Surrogate-model predictions

crystal & symmetry & case & method & remark & transition level above valence band (0/-2) [eV] \\
\hline
quartz (SiO$_{2}$) & P3$_{2}$21, No. 154 & F$_\text{i}$-Cu$_\text{i}$ associate & ML-HSE & shallow levels aren't counted & 6.74 \\